{"formula": "zinc blende calcium telluride", "xc": "ML-r2SCAN+rVV10, quasi-harmonic to first order", "mean linear thermal expansion coefficient at 300 K from r2SCAN [ppm/K]": 4.9}
{"formula": "Ti₂Ge", "sg": "#140", "xc": "ML-r2SCAN, quasi-harmonic to first order", "mean linear thermal expansion coefficient at 300 K from r2SCAN [ppm/K]": 8.7}
{"formula": "Nb2C", "sg": "C2", "xc": "ML-r2SCAN", "αV/3 at 300 K [ppm/K]": 4.4}
{"formula": "Pd₃Co₂Th", "sg": "#65", "xc": "ML-r2SCAN, quasi-harmonic to first order", "mean linear thermal expansion coefficient at 300 K from r2SCAN [ppm/K]": 12.7}
{"formula": "Y4GaPS2", "sg": "P2/m", "xc": "ML-r2SCAN, quasi-harmonic to first order", "mean linear thermal expansion coefficient at 300 K from r2SCAN [ppm/K]": 10.3}
{"formula": "Pd₃RhY₄", "sg": "#194", "xc": "ML-r2SCAN", "αV/3 at 300 K [ppm/K]": 11.5}
{"formula": "Al₇Cu₁₆Sc₆", "sg": "#225", "xc": "ML-r2SCAN, quasi-harmonic to first order", "mean linear thermal expansion coefficient at 300 K from r2SCAN [ppm/K]": 12.7}
{"formula": "ReTaN₂", "sg": "#123", "xc": "ML-r2SCAN", "αV/3 at 300 K [ppm/K]": 5.8}
{"formula": "Sr2Ca", "sg": "P-3m1", "xc": "ML-r2SCAN", "αV/3 at 300 K [ppm/K]": 19.5}
{"formula": "Y9In2Sn9BPd12", "sg": "Cmcm", "xc": "ML-r2SCAN", "αV/3 at 300 K [ppm/K]": 12.2}
{"formula": "PtIn₂Ni₂Ba₃O₁₀", "sg": "#12", "xc": "ML-r2SCAN", "αV/3 at 300 K [ppm/K]": 10.2}
{"formula": "CdPu₂N", "sg": "#63", "xc": "ML-r2SCAN, quasi-harmonic to first order", "mean linear thermal expansion coefficient at 300 K from r2SCAN [ppm/K]": 13.7}